Estimates, from a fitted model

For each compound: ML-estimated formation enthalpy [eV/atom]; ML-estimated volume per atom [Å³]; ML-estimated Debye temperature [K]
Dy2V2Fe2Mo3O17 = -2.5 13.23 379
Na9CaP3SO16 = -2.5 12.67 467
Mo2Cl5O4 = -1.4 22.0 193
K4FeO3 = -1.5 20.3 273
ErBe13 = -0.18 9.48 885
Na5Al3I14 = -1.1 40.5 107
RbC3 = 0.12 21.4 210
RbWF7 = -2.8 15.76 186
Ru2ZnS4 (#227) = -0.63 16.99 340
ScIn2 (Fd-3m) = -0.50 22.6 248
Rb2Tb6H6Ir6O25 = -2.0 11.86 332
TiO0.336N0.224 = -1.8 12.01 562
TmNb6Pd8 = -0.41 16.46 286
Rb2NaCeCl6 = -2.4 31.6 194
GeCl2 = -0.9 26.0 184
Rb2Mg6O7 = -2.7 13.28 528
TbNi3Sn9 = -0.34 21.2 264
TbTaO2 = -2.8 13.48 356
CsLaI4 = -1.7 47.2 103
LaO2 = -3.3 14.99 412
CaHoBr5 = -2.2 33.9 150
VBr5 = -0.72 30.9 122
CdSi = 0.09 20.3 266
BeO0.9S0.1 = -2.9 8.22 1035